Predictions of a model fitted to DFT for known or invented materials (not first-principles results).

## Ca6Pd2Si in P-62m, Pd migration by the vacancy mechanism, path: the easiest
ML-r2SCAN on a learned potential's paths results
diffusion barrier: 1.3 eV

## La5AgSn3 in P63/mcm, (0001) surface
ML-r2SCAN meta-GGA results
work function φ: 2.6 eV

## ScVCrB6 in P2/m
ML-r2SCAN meta-GGA results
modulus of rigidity (G): 239 GPa

## monoclinic W4InMg2CdO16 (010) in P2/c, no. 13
an ML model of the study of adsorption in HSE06 (starting from r2SCAN's structures) results
E_ads of CO (HSE06): -0.3 eV

## amorphous Nb12.8Zr11.5Hf6.9O68.8
ML-r2SCAN meta-GGA results
remark: a learned potential made the glass
DC dielectric constant: 22

## trigonal Pd2AgCuY2 in P3m1, no. 156
ML-r2SCAN meta-GGA results
bare plasma frequency ω_pl: 4.2 eV

## Br in Ag at 450 K
ML-r2SCAN meta-GGA results
Gibbs free energy of grain boundary segregation: -0.6 eV

## two-layer LiSeGeO3F3
ML-r2SCAN+rVV10 results
remark: this method failed a lab check
ideal work of separation: 0.34 J m⁻²

## rhombohedral Co9Ge (10-14) in R32, no. 155
ML-r2SCAN meta-GGA results
work function φ: 4.4 eV

## monoclinic Pd5Ti4Hf6S20 in Cm, no. 8
ML-r2SCAN meta-GGA results
isotopically pure average lattice thermal conductivity at 300 K (r2SCAN, BTE): 2.2 W m-1 K-1

## orthorhombic Cd2HgSe2S in Cmc21, no. 36, In at the Cd position (InCd)
ML-r2SCAN+rVV10 with HSE06 band edges results
remark: further charges may be stable
donor level (+/0) above E_v: 1.2 eV

## Al0.9375Ga0.0625Sb/CdS0.0625Se0.9375 on InAs(001)
ML-HSE06+SOC results
remark: this method failed a lab check
ΔE_c (CdS0.0625Se0.9375 relative to Al0.9375Ga0.0625Sb): -1.3 eV

## I4/mmm ZrAl3(001) on F-43m ScPtSb(110)
ML-r2SCAN+rVV10 with HSE06 band edges results
remark: this method failed a lab check
electron injection barrier: 0.8 eV

## Mg2Te3Se7 in P1, (11-1) surface
ML-RPBE results
RPBE-calculated nitrogen adsorption energy ΔE_N*: 1.7 eV

## triclinic Cu2CeNdO2S2 in P1, no. 1
ML-HSE06 hybrid DFT results
remark: 4f levels left out
estimated bandgap energy: 2.4 eV

## ReZr gate on ZrO2
ML-r2SCAN meta-GGA results
remark: a learned potential made the glass; this method failed a lab check
effective gate work function φ_m,eff: 3.7 eV

## Ge(110)/Mg2Y interface
ML-r2SCAN with HSE06 band edges results
remark: this method failed a lab check
electron injection barrier: 0.5 eV

## rhombohedral IrIn3Mg16 in R-3m, no. 166
ML-r2SCAN, quasi-harmonic to first order results
average linear CTE at 300 K (r2SCAN): 19 ×10⁻⁶ K⁻¹

## monoclinic PbCrZn2O6 in Pm, no. 6
ML-r2SCAN meta-GGA results
average linear thermal expansion coefficient at 300 K: 9 ×10⁻⁶ K⁻¹

## tetragonal BiYO2F2 in P-4m2, no. 115
ML-r2SCAN meta-GGA results
conduction-band effective mass: 0.5 m_e

## crystalline TiVN2 on amorphous ZrO2
ML-r2SCAN meta-GGA results
remark: a learned potential made the glass; this method failed a lab check
effective gate work function φ_m,eff: 3.8 eV

## Al(001) on a SnO2-terminated BaSnO3(001) substrate
ML-r2SCAN+rVV10 with HSE06 band edges results
electron injection barrier: -0.6 eV

## monolayer GeS on TaN(110)
ML-r2SCAN+rVV10 results
unrelaxed W_sep: 4.0 J m⁻²

## crystalline Ti3V on amorphous HfO2 with 4.5 O/nm² between them
ML-r2SCAN meta-GGA results
remark: a learned potential made the glass; this method failed a lab check
effective gate work function φ_m,eff: 3.6 eV